Estimates, from a fitted model

# ML-estimated cell parameter c [ångströms]; ML-estimated mean atomic volume [Å³]
Mn$_{2.69}$Ni$_{0.434}$Fe$_{0.186}$Ge (P6$_3$/mmc, no. 194) | 6.06 13.33
Fe$_2$Ni$_{0.7}$Pd$_{0.3}$Pt (P4/mmm, no. 123) | 5.12 12.99
InRuSb$_3$ (P6$_3$/mmc, no. 194) | 8.93 23.6
Ca$_3$AlSb$_4$Ag$_3$ (P6$_3$mc, no. 186) | 7.90 25.4
BaNi$_3$Ge$_7$ (R$\bar{3}$c, no. 167) | 11.06 17.45
GdH$_3$S$_3$ (P6$_3$/m, no. 176) | 5.02 15.51
P$_2$In (P6$_3$/mmc, no. 194) | 9.34 20.9
Cs0.06K0.94PrTe4 (P4/nbm) | 9.19 35.4
Tm$_3$Co$_{29}$Si$_4$O$_{10}$ (P4/nmm, no. 129) | 7.06 11.25
Rb$_3$Er$_2$I$_9$ (P6$_3$/mmc, no. 194) | 14.81 43.9
Ba$_2$CuH$_2$Cl$_3$O$_2$ (I4$_1$/acd, no. 142) | 12.94 18.97
Zn$_{0.8}$Co$_{0.2}$S (P6$_3$mc, no. 186) | 8.16 19.53
NbSnAs (P4/nmm, no. 129) | 8.09 19.19
SrSbS$_2$F (P4/nmm, no. 129) | 12.82 22.2
LiOP (P$\bar{6}$m2, no. 187) | 7.64 13.67
LiLaF$_4$ (I4$_1$/a, no. 88) | 9.74 13.02